La2BiAs2O (space group C2/m, no. 12), neutral O vacancy, O-rich conditions by ML-r²SCAN → E_f (unrelaxed) 6.4 eV
IrGe4 (space group P3_121, no. 152), neutral Ge vacancy, Ge-rich conditions by ML-r²SCAN → E_f (unrelaxed) 1.08 eV
YRu2Zn2 (space group I4/mmm, no. 139), neutral Ru vacancy, Ru-rich conditions by ML-r²SCAN → E_f (unrelaxed) 1.26 eV
AcMo6Se8 (space group R-3, no. 148), neutral Se vacancy, Se-rich conditions by ML-r²SCAN → E_f (unrelaxed) 3.25 eV
Ti5Sn3 (space group P6_3/mcm, no. 193), neutral Sn vacancy, Sn-rich conditions by ML-r²SCAN → E_f (unrelaxed) 3.97 eV
Sr3Au8Ga3 (space group Pnnm), neutral Au vacancy, Au-rich by ML-r²SCAN → E_f (unrelaxed) 0.89 eV
ordered Ba0.5Sr0.5TiPo3 (space group P4/mmm, no. 123), neutral Ba vacancy, Ba-rich conditions by ML-r²SCAN → E_f (unrelaxed) 4.17 eV
Zr3Cu4Sn2 (space group P-62m, no. 189), neutral Cu vacancy, Cu-rich conditions by ML-r²SCAN → E_f (unrelaxed) 1.18 eV
Al5O6(ScO3) (space group Cmc2_1, no. 36), neutral O vacancy, O-rich conditions by ML-r²SCAN → E_f (unrelaxed) 7.1 eV
Hf2GaC (space group P6_3/mmc, no. 194), neutral C vacancy, C-rich conditions by ML-r²SCAN → E_f (unrelaxed) 3.93 eV
Nb3Al2N (space group P4132), neutral Al vacancy, Al-rich by ML-r²SCAN → E_f (unrelaxed) 2.93 eV
LaAl4 (space group I4/mmm), neutral Al vacancy, Al-rich by ML-r²SCAN → E_f (unrelaxed) 0.72 eV
Mn3Pd5 (space group Cmmm, no. 65), neutral Pd vacancy, Pd-rich conditions by ML-r²SCAN → E_f (unrelaxed) 1.67 eV
CuMg2InSe4 (space group I-42m, no. 121), neutral Cu vacancy, Cu-rich conditions by ML-r²SCAN → E_f (unrelaxed) 0.82 eV
Hf4LaRu5 (space group P4/mmm), neutral Hf vacancy, Hf-rich by ML-r²SCAN → E_f (unrelaxed) 4.97 eV
Cu2F5 (space group P-1, no. 2), neutral Cu vacancy, Cu-rich conditions by ML-r²SCAN → E_f (unrelaxed) 5.7 eV
Zn5Hf2 (space group Ibam, no. 72), neutral Zn vacancy, Zn-rich conditions by ML-r²SCAN → E_f (unrelaxed) 1.40 eV
cubic YbH2, neutral Yb vacancy, Yb-rich conditions by ML-r²SCAN → E_f (unrelaxed) 4.19 eV
Ti3Ru5 (space group Pbam, no. 55), neutral Ti vacancy, Ti-rich conditions by ML-r²SCAN → E_f (unrelaxed) 4.34 eV
LuBO2Se (space group Cmc2_1, no. 36), neutral Lu vacancy, Lu-rich conditions by ML-r²SCAN → E_f (unrelaxed) 11.7 eV
ScLa3N4 (space group Cm, no. 8), neutral Sc vacancy, Sc-rich conditions by ML-r²SCAN → E_f (unrelaxed) 11.2 eV
TaTe3 (space group P2_1/m, no. 11), neutral Ta vacancy, Ta-rich conditions by ML-r²SCAN+rVV10 → E_f (unrelaxed) 3.20 eV
Sc2Ge2Te5 (space group R3m, no. 160), neutral Ge vacancy, Ge-rich conditions by ML-r²SCAN+rVV10 → E_f (unrelaxed) 0.55 eV
HoFeC2 (space group Amm2, no. 38), neutral Fe vacancy, Fe-rich conditions by ML-r²SCAN → E_f (unrelaxed) 1.69 eV
RuAl6 (space group Cmcm, no. 63), neutral Ru vacancy, Ru-rich conditions by ML-r²SCAN → E_f (unrelaxed) 4.12 eV
Ag2Al2OS3 (space group C2, no. 5), neutral S vacancy, S-rich conditions by ML-r²SCAN → E_f (unrelaxed) 4.33 eV
CaP2O6 (space group P-31m, no. 162), neutral P vacancy, P-rich conditions by ML-r²SCAN → E_f (unrelaxed) 16.7 eV
Co2Fe11 (space group I-43m, no. 217), neutral Co vacancy, Co-rich conditions by ML-r²SCAN → E_f (unrelaxed) 2.47 eV
La2IrIn9 (space group P4/mmm), neutral In vacancy, In-rich by ML-r²SCAN → E_f (unrelaxed) 1.06 eV
Ra3Te2O9 (space group P63/mmc), neutral O vacancy, O-rich by ML-r²SCAN → E_f (unrelaxed) 3.26 eV
BiAl3Te6 (space group R-3m), neutral Te vacancy, Te-rich by ML-r²SCAN+rVV10 → E_f (unrelaxed) 2.79 eV
Nb2AlC (space group P63/mmc), neutral Al vacancy, Al-rich by ML-r²SCAN → E_f (unrelaxed) 3.21 eV